Neural-network predictions for known or invented materials (not calculations)

Calculations on a neutral Po vacancy in CoCr2Po4 (C2/m) (Po-rich) with ML-DFT-r2SCAN yield a formation energy of 1.69 eV.
With ML-DFT-r2SCAN, we obtain for a neutral missing tungsten atom in W₃Mo (Pm-3n, #223) (W-rich regime) a formation energy of 3.53 eV.
With ML-r²SCAN+rVV10, we obtain for a neutral missing sulfur atom in LaAcBeS₄ (P2/m, #10) (S-rich regime) a formation energy of 3.71 eV.
Calculations on a neutral missing tellurium atom in As₂TeSeI₂ (Pm, #6) (Te-rich regime) with ML-r²SCAN+rVV10 yield a formation energy of 1.50 eV.
Calculations on a neutral missing tellurium atom in Ga₂Te₃ (R-3c, #167) (Te-rich regime) with ML-DFT-r2SCAN yield a formation energy of 0.98 eV.
Calculations on a neutral missing strontium atom in Sr₂MgH₄ (P2₁/c, #14) (Sr-rich regime) with ML-r²SCAN+rVV10 yield a formation energy of 2.66 eV.
Calculations on a neutral missing oxygen atom in Sr₃In₂(AsO₄)₄ (P2₁/c, #14) (O-rich regime) with ML-DFT-HSE06 yield a formation energy of 2.29 eV.
With ML-DFT-r2SCAN, we obtain for a neutral missing selenium atom in CuAl₃P₂Se₂ (P-4m2, #115) (Se-rich regime) a formation energy of 3.44 eV.
Calculations on a neutral missing copper atom in Cu₂Pt₆Ga (P-4m2, #115) (Cu-rich regime) with ML-DFT-r2SCAN yield a formation energy of 1.08 eV.
With ML-DFT-r2SCAN, we obtain for a neutral missing strontium atom in Sr₅Sb₄O₁₅ (P-3c1, #165) (Sr-rich regime) a formation energy of 10.00 eV.
Calculations on a neutral missing zinc atom in Mg₂CoZn₃ (R-3m, #166) (Zn-rich regime) with ML-DFT-r2SCAN yield a formation energy of 1.32 eV.
With ML-DFT-r2SCAN, we obtain for a neutral Nb vacancy in NbPd3 (Pm-3m) (Nb-rich) a formation energy of 0.06 eV.
Calculations on a neutral missing silicon atom in ZrRhSi (Pnma, #62) (Si-rich regime) with ML-DFT-r2SCAN yield a formation energy of 3.59 eV.
Calculations on a neutral Nb vacancy in Nb4Fe2O (P21/m) (Nb-rich) with ML-DFT-r2SCAN yield a formation energy of 2.31 eV.
With ML-DFT-r2SCAN, we obtain for a neutral missing nitrogen atom in YAlN₂ (P3₁21, #152) (N-rich regime) a formation energy of 4.81 eV.
With ML-DFT-r2SCAN, we obtain for a neutral missing tin atom in CaSn₂O₅ (Cmcm, #63) (Sn-rich regime) a formation energy of 9.39 eV.
Calculations on a neutral missing iridium atom in PmTh₂Ir (Cmcm, #63) (Ir-rich regime) with ML-DFT-r2SCAN yield a formation energy of 3.08 eV.
With ML-r²SCAN+rVV10, we obtain for a neutral missing sulfur atom in MnBi₄S₇ (Cm, #8) (S-rich regime) a formation energy of 1.76 eV.
Calculations on a neutral missing sulfur atom in TlInP₂S₆ (P-1, #2) (S-rich regime) with ML-r²SCAN+rVV10 yield a formation energy of 1.27 eV.
With ML-DFT-r2SCAN, we obtain for a neutral missing rhodium atom in HfRh₆Si₄ (P-6m2, #187) (Rh-rich regime) a formation energy of 2.08 eV.
Calculations on a neutral missing germanium atom in TlGeF₃ (R3m, #160) (Ge-rich regime) with ML-DFT-r2SCAN yield a formation energy of 2.15 eV.
With ML-r²SCAN+rVV10, we obtain for a neutral missing cesium atom in CsK₅Mg₆F₁₈ (Cmcm, #63) (Cs-rich regime) a formation energy of 7.62 eV.
Calculations on a neutral missing copper atom in Cu₃Si₄ (I4/mmm, #139) (Cu-rich regime) with ML-DFT-r2SCAN yield a formation energy of 0.40 eV.
With ML-DFT-r2SCAN, we obtain for a neutral missing zinc atom in Au₈ZnSn₂ (C2/m, #12) (Zn-rich regime) a formation energy of 0.68 eV.